Surrogate-model predictions for real and hypothetical materials (not first-principles results):

Cd4ZnTe5 [R3m], In on Cd's site, in the growth that favours it most
functional: ML-r2SCAN+rVV10 with HSE06 band edges
remark: further charges may be stable
formation energy (EF = Eg/2): -0.01 eV